Machine-learning estimates, not calculations

monoclinic hafnium oxide, Cu–Cu complex (Cu_i–Cu_Hf) | surrogate HSE | binding energy of the complex (n-type limit, E_F = E_c, > 0 is attractive) 0.32 eV
wurtzite gallium nitride, O–B complex (O_i–B_Ga) | ML-HSE (remark: shallow levels aren't counted) | (+1/0) thermodynamic transition level above the valence band edge 0.62 eV
MgO (magnesium oxide) (Fm-3m), interstitial Pt (Pt_i) diffusion, rock-salt, charge state +2 | surrogate r²SCAN | migration barrier 1.03 eV
anatase titanium dioxide, La–C complex (La_Ti–C_O) | surrogate HSE (remark: shallow levels aren't counted) | (+1/0) thermodynamic transition level below the conduction band edge 0.42 eV
zinc-blende InP (F-43m), O on P's site next to a vacancy of In | ML-estimated HSE | binding energy of the complex (n-type limit, E_F = E_c, > 0 is attractive) 1.75 eV
zinc-blende gallium arsenide, I–As complex (I_As–As_Ga) | surrogate HSE | binding energy of the complex ((As_Ga-I_As) (q = +2) formed from As_Ga (q = 0) + I_As (q = +2), > 0 is attractive) 0.73 eV
beta-silicon nitride, Sn–B complex (Sn_Si–B_Si) | ML-estimated HSE | binding energy of the complex ((B_Si-Sn_Si) (q = -3) formed from B_Si (q = -1) + Sn_Si (q = -2), > 0 is attractive) -0.59 eV
3C-SiC (F-43m), In on C's site next to Sb on C's site | ML-estimated HSE | binding energy of the complex ((In_C-Sb_C) (q = 0) formed from In_C (q = -1) + Sb_C (q = +1), > 0 is attractive) 0.24 eV